Properties predicted by machine learning for materials that may not exist:

[ML-DFT (r2SCAN)] tetragonal LaCeO2 (P-4m2), (112) face: work function φ = 2.4 eV
[ML-DFT (r2SCAN)] monoclinic Y2BaPtO6 (P21/c): total (electronic + ionic) dielectric constant = 17